Estimates, from a fitted model

# ML-estimated fundamental band gap [electronvolts]; ML-estimated dielectric constant; ML-estimated point of fusion [K]; ML-estimated elastic modulus E [GPa]
Li2TeS2.97O0.03 is 2.00, 15.4, 769, 42
Ce2Tl5Cr5Ge4S22 is 1.47, 16.4, 1205, 53
TlPbBr3 is 2.84, 31.1, 609, 20
GaSb0.09P0.91 is 1.98, 11.8, 1492, 130
HgGa2Te4 is 1.30, 13.9, 998, 47
Ge2Bi2Se3S2 (R-3m, no. 166) is 0.73, 88, 921, 56
AgB3As2S10 is 2.18, 9.3, 756, 30
Fe0.15Zn0.85S is 2.75, 9.6, 1581, 80
LiSc0.9In0.1Te2 is 1.07, 21.6, 1431, 57
Eu2NBr (R-3m, no. 166) is 1.35, 15.4, 1546, 71
Co0.25Ir0.75Ge3As3 is 0.77, 24.2, 1150, 150
Al0.9207Ag0.0093O is 3.44, 9.9, 1853, 200
Ga0.45In0.55P is 1.89, 12.0, 1335, 100
Zn0.7Cu0.3O is 2.24, 10.7, 1698, 120
V3AgSe2O12 is 2.11, 18.2, 860, 69
Sr0.99Ba0.01Al12O19 (P6_3/mmc, no. 194) is 7.49, 11.2, 1947, 290
SrSiAg2Te4 is 1.13, 14.2, 1090, 34
B17P5Pb5O43 is 4.84, 11.4, 1164, 110
Tm2Lu(PO4)3 is 8.27, 8.3, 1899, 170
PrSO is 2.44, 14.7, 1894, 120
CaMn1.84Mg0.16As2 is 1.08, 14.8, 1593, 80
BaScAgS3 is 2.24, 16.8, 1523, 80
ScLaSi2O7 is 6.52, 10.7, 1952, 160
LaWN2.95O0.05 is 1.32, 42.2, 1954, 200